Surrogate-model predictions

[surrogate HSE06] α-Al2O3, iron atom occupying an aluminum site next to substitutional zinc on the aluminum sublattice (remark: shallow levels aren't counted): location of ε(-2/-3) above the valence band edge = 7.93 eV
[ML-estimated HSE06] h-BN [P63/mmc], nearest-neighbour configuration of the P-on-N substitution and one Sb atom in place of a host B atom (remark: shallow levels aren't counted): ε(-1/-2) − E_V = 5.34 eV
[ML-estimated HSE06] Hf0.5Zr0.5O2 in hafnia's polar orthorhombic form, with Hf and Zr in alternate (001) planes, single Cd atom replacing Zr in the first coordination shell of Te on the O sublattice (remark: shallow levels aren't counted): thermodynamic 0/-2 level above the valence band = 2.48 eV
[surrogate HSE06] HfO2 [Pca21], extra Be atom between lattice sites paired with a single H interstitial at nearest-neighbour distance (remark: shallow levels aren't counted): transition level above valence band (-1/-3) = 5.53 eV
[ML-predicted HSE06] ZB InP, Ag on In's site next to interstitial O (remark: shallow levels aren't counted): thermodynamic 0/-1 level above the valence band = 0.36 eV
[ML-estimated HSE06] α-quartz SiO2, interstitial Cu next to interstitial F (remark: shallow levels aren't counted): +1/0 level relative to the VBM = 2.53 eV
[estimated HSE06] crystalline InGaZnO4, with Ga and Zn ordered in rows, substitutional P on the In site adjacent to the O interstitial (remark: shallow levels aren't counted): transition level for +2/0 relative to the VBM = 1.81 eV
[ML-estimated HSE06] beta-Ga2O3 [C2/m], Mg_Ga-Y_Ga complex (remark: shallow levels aren't counted): 0/-1 charge-state transition energy above the VBM = 0.85 eV
[surrogate HSE06] zinc-blende SiGe, nearest-neighbor pair of a vacancy on the Ge site and Al replacing a Si atom, an ordered alloy (remark: shallow levels aren't counted): energy of the 0/-1 transition above the valence band top = 0.15 eV
[estimated HSE06] rhombohedral LaAlO3, nearest-neighbour configuration of a single C interstitial and Si occupying one Al site (remark: shallow levels aren't counted): +5/+2 charge-state transition energy above the VBM = 2.14 eV
[ML-predicted HSE06] wurtzite GaN [P63mc], Ca on Ga's site next to Sc on Ga's site (remark: shallow levels aren't counted): +1/0 charge-state transition energy above the VBM = 0.07 eV
[ML-HSE06] β-Si3N4, Hf at a Si site next to substitutional P on the Si sublattice (remark: shallow levels aren't counted): thermodynamic +1/-1 level above the valence band = 3.63 eV
[ML-predicted HSE06] wurtzite ZnO, complex of lithium in place of one zinc atom and a Cu_i interstitial (remark: shallow levels aren't counted): transition level for +1/0 relative to the VBM = 1.67 eV
[estimated HSE06] 4H-SiC [P63mc], nearest-neighbor pair of a Cu_i interstitial and P replacing a Si atom (remark: shallow levels aren't counted): transition level above valence band (+1/0) = 2.06 eV
[ML-HSE06] Si-I, O atom occupying a Si site paired with P on the Si site (remark: shallow levels aren't counted): transition level above valence band (0/-1) = 1.03 eV